Approximate values: calculated results with some random noise added.

Q: What is the approximate r²SCAN+rVV10 work of separation for a film of tetragonal TaTe$_{4}$(100) on tetragonal Ti$_{4}$O$_{5}$(001)? A: about 1.0 J/m^2.
The approximate r²SCAN+rVV10 work of separation for a film of cubic LaMg$_{3}$(100) on orthorhombic GeAsSe(001) (remark: this method failed a lab check: work of separation) is about 1.9 J/m^2.
Using approximate r²SCAN+rVV10, we find that the work of separation for I41/amd TiO2(101) on Fm-3m GeTe(110) is 0.6 J/m^2.
The short answer is that the approximate r²SCAN+rVV10 work of separation for F-43m BP(110) on Pm-3m SrTiO3(110) is about 1.60 J/m^2.
With exchange and correlation described by approximate r²SCAN+rVV10, the work of separation for a film of cubic BN(110) on monoclinic La$_{2}$SiO$_{5}$(100) is 1.33 J/m^2.
Method: approximate r²SCAN+rVV10; property: work of separation; structure: a film of orthorhombic ZnCl$_{2}$(010) on hexagonal Sc$_{2}$O$_{2}$S(0001); value: 0.2 J/m^2.
The approximate r²SCAN+rVV10 work of separation for a film of orthorhombic SrHfO$_{3}$(001) on tetragonal MnF$_{2}$(100) is about 1.60 J/m^2.
Approximate r²SCAN+rVV10 puts the work of separation for a film of cubic AlAs(110) on rhombohedral CrBr$_{3}$(0001) at 0.20 J/m^2.
Density functional theory with approximate r²SCAN+rVV10 puts the work of separation for a film of orthorhombic BiGaO$_{3}$(001) on orthorhombic SiSe$_{2}$(100) at 0.60 J/m^2.
The value we adopt for the approximate r²SCAN+rVV10 work of separation of Pd(111) on KMgF3(110) (cubic perovskite structure) (remark: this method failed a lab check: a work of adhesion's change between two substrates) is about 0.69 J/m^2.
For a film of rhombohedral BaTiO$_{3}$(11-20) on orthorhombic SrSnO$_{3}$(001), the approximate r²SCAN+rVV10 work of separation is 3.20 J/m^2.
